Machine-learning estimates, not calculations

tungsten dioxide (111)/beryllium(0001) interface; estimated r2SCAN+rVV10 (remark: this method has passed no lab check, and failed one on pairs that react); work of separation (WoS): 1.7 J/m²
cubic zirconium dodecaboride (100) with a cubic TiIr₃(100) overlayer; estimated r2SCAN+rVV10; work of interfacial separation: 5.4 J/m²
hexagonal titanium(101̄1) with a hexagonal close-packed lutetium(101̄0) overlayer; estimated r2SCAN+rVV10; work of interfacial separation: 3.3 J/m²
orthorhombic tin tungstate (010) with a MgCu2-type HfMo₂(110) overlayer; estimated r2SCAN+rVV10 (remark: this method failed a lab check: work of separation); work of interfacial separation: 2.3 J/m²
Pm-3n Mo3Ga(110) on Fm-3m ThN(100); estimated r2SCAN+rVV10; work of interfacial separation: 3.1 J/m²
cubic rubidium hexachlorotellurate (110) with a tantalum nitride (101̄0) [P6̄m2] overlayer; estimated r2SCAN+rVV10 (remark: this method failed a lab check: work of separation); work of interfacial separation: 0.2 J/m²
Pnma LaGaO3(110) on P63mc AlN(11-20); estimated r2SCAN+rVV10; work of interfacial separation: 2.2 J/m²
inverse perovskite Ti₃InN(100) with a trigonal titanium diselenide (0001) overlayer; estimated r2SCAN+rVV10; work of interfacial separation: 1.7 J/m²